Estimates for ideal, clean interfaces

According to estimated r2SCAN+rVV10, orthorhombic SrY2O4(001) on top of tetragonal GeO2(110) has a W_sep of 1.18 J/m². At the estimated r2SCAN+rVV10 level, trigonal Pr2O3(0001) on top of trigonal SiO2(10-11) shows a W_sep of 2.54 J/m². According to estimated r2SCAN+rVV10, cubic Ni(110) on top of tetragonal Pr2O2Te(101) (remark: this method failed a lab check: work of separation) has a W_sep of 1.58 J/m². According to estimated r2SCAN+rVV10, Im-3m Na(100) on Pm-3m ThRh3(110) has a W_sep of 1.64 J/m². At the estimated r2SCAN+rVV10 level, Al(001) on Mo2N(100) (anti-anatase structure) (remark: this method has passed no lab check, and failed one on pairs that react) shows a W_sep of 2.86 J/m². According to estimated r2SCAN+rVV10, tetragonal ZnSb2O6(101) on top of tetragonal MgTa2O6(101) has a W_sep of 3.38 J/m². According to estimated r2SCAN+rVV10, Fd-3m ZnRh2O4(100) on P-4m2 InGaSb2(100) [zincblende (110)] has a W_sep of 1.72 J/m². At the estimated r2SCAN+rVV10 level, cubic Au(110) on top of cubic Na2S(111) (remark: this method failed a lab check: work of separation) shows a W_sep of 0.88 J/m².